Rough figures, taken from calculations and perturbed at random.

This section concerns interstitial copper (Cu$_{\mathrm{i}}$) diffusion in LiTaO$_3$ (lithium metatantalate) (R3c, rhombohedral, +1 charge state), whose migration energy barrier E$_m$ parallel to the (0 0 1) plane in approximate DFT-r2SCAN is about 1.0 eV.
Question: For CdTe/Cd0.5625Mg0.4375Te on CdTe(001), what is the valence band lineup (CdTe measured from Cd$_{0.5625}$Mg$_{0.4375}$Te) in approximate HSE06 + spin-orbit coupling? Answer: about 0.1 eV.
Property: activation energy for diffusion (E$_a$); system: migration of the Mo$_{\mathrm{Ta}}$–V$_{\mathrm{Ta}}$ pair in Ta (tantalum metal) (Im$\bar{3}$m, bcc); approximate DFT-r2SCAN value: about 4.6 eV.
According to approximate r²SCAN+rVV10 with HSE06 band edges, the conduction band lineup (SiGe measured from ZnCN$_2$) for the SiGe (110)/ZnCN$_2$ (110) heterojunction equals -2.4 eV.
Checked the approximate HSE06 + spin-orbit coupling conduction band lineup (In$_{0.3125}$Al$_{0.6875}$As measured from AlP$_{0.4375}$Sb$_{0.5625}$) for the AlSb$_{0.5625}$P$_{0.4375}$/Al$_{0.6875}$In$_{0.3125}$As heterojunction, strained to AlAs$_{0.6875}$Sb$_{0.3125}$ (001) and got about 0.05 eV.
The approximate DFT-HSE06 prediction for the association energy (p-type limit, E$_F$ = E$_v$, energy cost of separating the pair) of Ti$_{\mathrm{Hf}}$–V$_{\mathrm{Si}}$ in HfSiO$_4$ (hafnium orthosilicate) (I4$_1$/amd) (remark: the host may rearrange around Ti_Hf–v_Si(+1); a lower state of Ti_Hf–v_Si(+1) may be missing; Ti_Hf–v_Si can rearrange into a lower defect; v_Si(+2) can rearrange into a lower defect; the host may rearrange around v_Si(+2); v_Si can rearrange into a lower defect) is about 2.40 eV.
Turning to a substitutional Cd impurity (Al or Ga site) at the Al$_{0.25}$Ga$_{0.75}$N/GaN(0001) interface (2D concentration of 2.85×10¹⁴ atoms per cm²), the approximate DFT-r2SCAN energy change on moving the impurity from the main interface site to the Ga site in the bulk of GaN amounts to about 0.0 eV.
The value we adopt for the approximate DFT-r2SCAN E$_{seg}$ at the most stable site of Hf dissolved in Ti at 700 K is about 0.12 eV.
Turning to B on Ge's site next to Sb on Ge's site in diamond-cubic Ge (Fd-3m), the approximate DFT-HSE06 association energy (p-type limit, E$_F$ = E$_v$, energy cost of separating the pair) amounts to 0.33 eV.
Evaluating the migration energy barrier E$_m$ parallel to the (0 0 1) plane for interstitial zinc (Zn$_{\mathrm{i}}$) diffusion in La$_2$O$_3$ (lanthanum(III) oxide) (P$\bar{3}$m1, hexagonal, +2 charge state) (remark: The lowest form's or the saddle's largest moves, in the smaller cell and then in HSE06, add up to over 0.8 Å, so HSE06's value is less sure) with approximate DFT-r2SCAN gives 0.64 eV.
For a system consisting of As for Si in plane 3 (site 1, with 4 Si as neighbours) at a contact of amorphous Ti0.50Si0.50 on Si, sample 14, the approximate HSE06 + spin-orbit coupling segregation energy relative to the bulk is about -0.16 eV.
The valence band lineup (BiBrTe measured from PtS$_2$) that approximate r²SCAN+rVV10 with HSE06 band edges assigns to monolayer PtS$_2$ stacked on monolayer BiBrTe (remark: this method failed a lab check: barrier for holes) is 1.45 eV.
Q: What is the approximate DFT-r2SCAN conduction band lineup (In$_{0.5}$Al$_{0.5}$As measured from In$_{0.5}$Ga$_{0.5}$As) for the interface between In$_{0.5}$Al$_{0.5}$As and the In$_{0.5}$Ga$_{0.5}$As(001) substrate? A: 0.57 eV.
The short answer is that the approximate DFT-r2SCAN E$_{rel}$ (lowest found at r = 4.87 Å, q = -1, zero at the nearest pair) for Ca$_{\mathrm{Hf}}$–F$_{\mathrm{O}}$ in m-hafnium dioxide is 0.60 eV.
In this work, the valence band lineup (In$_{0.1875}$Al$_{0.75}$Ga$_{0.0625}$N measured from Al$_{0.3125}$Ga$_{0.6875}$N) for the In$_{0.1875}$Al$_{0.75}$Ga$_{0.0625}$N/Ga$_{0.6875}$Al$_{0.3125}$N heterojunction, strained to In$_{0.0625}$Al$_{0.9375}$N (0001) (remark: this method failed a lab check: barrier for holes) at the approximate HSE06 + spin-orbit coupling level is about -0.32 eV.
The short answer is that the approximate r²SCAN+rVV10 with HSE06 band edges conduction band lineup (PbBi$_2$Te$_4$ measured from SnSe$_2$) for monolayer PbBi$_2$Te$_4$ stacked on monolayer SnSe$_2$ is 0.5 eV.
